Surrogate-model predictions

{"compound": "m-ZrO2", "system": "substitutional F on the O site and one As atom in place of a host Zr atom side by side", "method": "ML-estimated HSE06", "fixed-charge binding energy for As_Zr(-3) + F_O(+1) → As_Zr–F_O(-2) [eV]": 0.97}
{"compound": "diamond cubic Si", "space_group": "Fd-3m", "system": "Si monovacancy immediately neighbouring Pd on the Si sublattice", "method": "ML-predicted HSE06", "E_B (neutral) [eV]": 2.36}
{"compound": "monoclinic HfO2", "system": "first-neighbour pair formed by a single Ni interstitial and Al at a site normally held by Hf", "method": "ML-HSE06", "binding energy (positive if they attract) (Al_Hf(-1) + Ni_i(+2) → Al_Hf–Ni_i(+1)) [eV]": 1.48}
{"compound": "wurtzite GaN", "system": "complex of a Hf atom occupying a Ga site and an extra, interstitial N atom", "method": "estimated HSE06", "binding energy associated with Hf_Ga(+1) + N_i(-1) → Hf_Ga–N_i(0) [eV]": 1.47}
{"compound": "HfZrO4", "space_group": "Pc", "system": "nearest-neighbor pair of an extra, interstitial Na atom and B at a Hf site, an ordered alloy", "method": "ML-predicted HSE06", "binding energy (positive if they attract) (Fermi level at mid-gap) [eV]": 1.28}
{"compound": "zinc-blende CdTe", "system": "P on Te's site next to interstitial Fe", "method": "estimated HSE06", "binding energy of the -1 complex [eV]": 0.25}
{"compound": "bulk 2H-MoS2", "system": "Cu on the Mo sublattice as a nearest neighbour of the Mo vacancy", "method": "surrogate HSE06", "remark": "shallow levels aren't counted", "ε(-1/-2) above the valence band maximum [eV]": 0.67}
{"compound": "α-quartz SiO2", "system": "K_i interstitial paired with an O interstitial", "method": "estimated HSE06", "binding energy when E_F lies at the conduction band's bottom [eV]": 0.6}
{"compound": "HfSiO4", "system": "interstitial Nb atoms carrying total charge +3, zircon-type", "method": "ML-predicted HSE06", "energy barrier for diffusion (excluding formation) [eV]": 0.67}
{"compound": "wurtzite ZnO", "system": "P_Zn-S_O complex", "method": "surrogate HSE06", "Fermi-level-dependent binding energy at the valence band's top [eV]": -0.24}
{"compound": "zinc-blende GaP", "system": "Si substituting for Ga beside substitutional Sb on the Ga sublattice", "method": "surrogate HSE06", "charge-conserving binding energy for Sb_Ga(+2) + Si_Ga(+1) → Sb_Ga–Si_Ga(+3) [eV]": -0.65}
{"compound": "θ-Al2O3", "system": "single Cr interstitial paired with an extra C atom between lattice sites at nearest-neighbour distance", "method": "estimated HSE06", "binding energy (positive if they attract) (Fermi level at the conduction band's bottom) [eV]": 1.14}
{"compound": "cubic BAs", "space_group": "F-43m", "system": "iron atom at an interstitial site next to a hydrogen atom at an interstitial site", "method": "ML-predicted HSE06", "binding energy for Fe_i(0) + H_i(-1) → Fe_i–H_i(-1) [eV]": 0.7}
{"compound": "AlAs", "space_group": "F-43m", "system": "interstitial B atom [+3], zinc-blende", "method": "surrogate r2SCAN", "migration barrier [eV]": 0.76}
{"compound": "bixbyite In2O3", "system": "Ag on In's site next to Ge on In's site", "method": "ML-predicted HSE06", "pair binding energy (Ag_In(-1) + Ge_In(+1) → Ag_In–Ge_In(0)) [eV]": 0.68}
{"compound": "LaAlO3", "space_group": "R-3c", "system": "As migration by the interstitial mechanism, rhombohedral, charge +5", "method": "ML-predicted r2SCAN", "long-range migration barrier [eV]": 2.66}
{"compound": "zinc-blende GaAs", "system": "complex of Si on the As sublattice and Ca substituting for Ga at nearest-neighbour separation", "method": "estimated HSE06", "remark": "shallow levels aren't counted", "0/-1 level, VBM-referenced [eV]": 0.19}
{"compound": "tetragonal SrTiO3", "space_group": "I4/mcm", "system": "Cl atom occupying an O site paired with a Hf_Sr substitution", "method": "surrogate HSE06", "binding energy (positive if they attract) (between neutral defects) [eV]": 0.14}
{"compound": "Mo", "system": "Fe on the Mo site paired with a Mo vacancy, bcc", "method": "surrogate r2SCAN", "migration barrier [eV]": 1.45}
{"compound": "rock-salt MgO", "system": "complex of F on the O site and Zr substituting for Mg", "method": "estimated HSE06", "remark": "shallow levels aren't counted", "thermodynamic +1/0 level above the valence band [eV]": 6.17}
{"compound": "4H-SiC", "system": "substitutional Cl on the Si site and the S-on-C substitution on neighbouring sites", "method": "estimated HSE06", "remark": "shallow levels aren't counted", "0/-1 level relative to the VBM [eV]": 2.69}
{"compound": "InGaZnO4", "space_group": "P2/m", "system": "complex of the Mn-on-In substitution and an empty In lattice site at nearest-neighbour separation, an ordered alloy", "method": "ML-predicted HSE06", "remark": "shallow levels aren't counted", "+1/0 thermodynamic level below the CBM [eV]": 2.02}
{"compound": "beta-Si3N4", "system": "single N vacancy and the O_i defect on neighbouring sites", "method": "ML-HSE06", "remark": "shallow levels aren't counted", "transition level below conduction band (+2/+1) [eV]": 5.6}
{"compound": "carbon", "space_group": "Fd-3m", "system": "single vacancy neighboring the vanadium interstitial", "method": "estimated HSE06 hybrid DFT", "remark": "shallow levels aren't counted", "acceptor ionization energy (0/-1) [eV]": 3.42}
{"compound": "anatase TiO2", "space_group": "I41/amd", "system": "Fe atom occupying a Ti site paired with a Li atom occupying a Ti site", "method": "ML-HSE06", "remark": "shallow levels aren't counted", "transition level above valence band (+1/0) [eV]": 1.11}
{"compound": "A-La2O3", "system": "Be substituting for La next to a N_i interstitial", "method": "estimated HSE06", "binding energy associated with Be_La(-1) + N_i(-1) → Be_La–N_i(-2) [eV]": 0.48}
{"compound": "diamond-cubic Ge", "space_group": "Fd-3m", "system": "Ni_i defect and the B_Ge substitutional defect on neighbouring sites", "method": "ML-HSE06", "fixed-charge binding energy (q = 0) [eV]": 0.3}
{"compound": "BN", "space_group": "F-43m", "system": "Be replacing a B atom beside an Ag atom occupying a B site", "method": "surrogate HSE06", "binding energy (positive if they attract) (Ag_B(+1) + Be_B(-1) → Ag_B–Be_B(0)) [eV]": 0.95}
{"compound": "2H-WSe2", "system": "Ag on W's site next to O on Se's site", "method": "ML-HSE06", "remark": "shallow levels aren't counted", "thermodynamic -1/-2 level above the valence band [eV]": 0.95}
{"compound": "monoclinic Ga2O3", "system": "Fe_Ga-Si_O pair", "method": "surrogate HSE06", "energy gain upon Fe_Ga(0) + Si_O(+1) → Fe_Ga–Si_O(+1) [eV]": 0.78}
{"compound": "YF3", "system": "Hf interstitial, q = +4, orthorhombic", "method": "ML-r2SCAN", "activation energy for migration [eV]": 2.31}
{"compound": "rutile GeO2", "system": "Co(i)^+2", "method": "ML-estimated r2SCAN", "activation energy for migration [eV]": 0.48}